Estimated by a model fitted to DFT

[ML-predicted r2SCAN+rVV10] half-Heusler YPtSb(100)/orthorhombic YF3(010) junction: work of separation = 0.59 J/m²
[ML-predicted r2SCAN+rVV10] AlB2-type YbSi2(11-20)/orthorhombic Cs2S3(110) junction (remark: this method failed a lab check: work of separation): work of separation = 0.58 J/m²
[ML-predicted r2SCAN+rVV10] cubic NbO(100)/NaCl-type LaBi(100) junction: work of separation = 1.58 J/m²
[ML-predicted r2SCAN+rVV10] C49 ZrSi2(001)/rhombohedral Sb2Te3(0001) junction (remark: this method failed a lab check: work of separation): work of separation = 0.67 J/m²
[ML-predicted r2SCAN+rVV10] monoclinic CuAl(001)/cubic Fe(111) junction: work of separation = 3.52 J/m²
[ML-predicted r2SCAN+rVV10] bcc Mo(110)/cubic GaP(111)A junction (remark: this method failed a lab check: work of separation): work of separation = 2.7 J/m²
[ML-predicted r2SCAN+rVV10] hexagonal CdS(10-10)/hexagonal SrAgP(10-10) junction: work of separation = 0.63 J/m²
[ML-predicted r2SCAN+rVV10] Fm-3m PrH2(110) on R-3m PdCoO2(01-12): work of separation = 2.3 J/m²
[ML-predicted r2SCAN+rVV10] tetragonal InGaSb2(100) [zincblende (110)]/cubic C(100) junction: work of separation = 3.47 J/m²
[ML-predicted r2SCAN+rVV10] orthorhombic Ni2Ge(101)/fcc Pd(100) junction: work of separation = 3.65 J/m²
[ML-predicted r2SCAN+rVV10] orthorhombic Mo2C(010)/cubic Fe(110) junction: work of separation = 4.55 J/m²
[ML-predicted r2SCAN+rVV10] I41md TaP(101) on R-3m YOF(0001) (remark: this method failed a lab check: work of separation): work of separation = 0.68 J/m²
[ML-predicted r2SCAN+rVV10] orthorhombic SrCaGe(100)/monoclinic ZnWO4(010) junction: work of separation = 1.04 J/m²
[ML-predicted r2SCAN+rVV10] β-W(100)/tetragonal AgTaF6(001) junction (remark: this method failed a lab check: work of separation): work of separation = 1.66 J/m²
[ML-predicted r2SCAN+rVV10] orthorhombic HfSi(210)/fcc Co(110) junction: work of separation = 4 J/m²
[ML-predicted r2SCAN+rVV10] cubic PtAl(111)/cubic CoAl2O4(111) junction (remark: this method failed a lab check: work of separation): work of separation = 2.12 J/m²
[ML-predicted r2SCAN+rVV10] fcc Co(110)/orthorhombic IrSi(010) junction: work of separation = 3.61 J/m²
[ML-predicted r2SCAN+rVV10] D022 NbGa3(001)/orthorhombic K2PtS2(011) junction (remark: this method failed a lab check: work of separation): work of separation = 0.64 J/m²
[ML-predicted r2SCAN+rVV10] trigonal TiSe2(0001)/cubic LaSe(100) junction: work of separation = 1.56 J/m²
[ML-predicted r2SCAN+rVV10] Cmcm CaTi2O4(001) on R-3m Al4C3(0001) (remark: this method failed a lab check: work of separation): work of separation = 1.62 J/m²
[ML-predicted r2SCAN+rVV10] tetragonal TaO2(110)/cubic ScAl3(100) junction: work of separation = 1.96 J/m²
[ML-predicted r2SCAN+rVV10] cubic TiN(100)/tetragonal CdSnAs2(100) junction (remark: this method failed a lab check: work of separation): work of separation = 0.6 J/m²
[ML-predicted r2SCAN+rVV10] C40 NbGe2(10-10)/rhombohedral BaGeF6(01-12) junction (remark: this method failed a lab check: work of separation): work of separation = 0.79 J/m²
[ML-predicted r2SCAN+rVV10] tetragonal NbAs(103)/β-KBiS2(11-20) junction (remark: this method failed a lab check: work of separation): work of separation = 0.66 J/m²
[ML-predicted r2SCAN+rVV10] P4/mmm TaRu(110) on I-42d MgGeAs2(001) (remark: this method failed a lab check: work of separation): work of separation = 2.9 J/m²
[ML-predicted r2SCAN+rVV10] chalcopyrite AgAlTe2(110)/β-TeO3(11-20) junction: work of separation = 2.28 J/m²
[ML-predicted r2SCAN+rVV10] orthorhombic CuTe(001)/trigonal La2O2S(01-11) junction (remark: this method failed a lab check: work of separation): work of separation = 0.36 J/m²
[ML-predicted r2SCAN+rVV10] rhombohedral AlF3(01-12)/orthorhombic Ca2Sn(100) junction: work of separation = 0.76 J/m²
[ML-predicted r2SCAN+rVV10] orthorhombic PdSi(011)/TiO2(101) (P42/mnm) junction (remark: this method failed a lab check: work of separation): work of separation = 1.47 J/m²
[ML-predicted r2SCAN+rVV10] orthorhombic Nb2C(100)/orthorhombic NiGe(101) junction: work of separation = 3.53 J/m²
[ML-predicted r2SCAN+rVV10] Ir(001) on top of B-ended Ta2B(001) (remark: this method has passed no lab check, and failed one on pairs that react): work of separation = 5.96 J/m²
[ML-predicted r2SCAN+rVV10] tetragonal Ta2B(101)/trigonal La2O2S(01-11) junction (remark: this method failed a lab check: work of separation): work of separation = 1.99 J/m²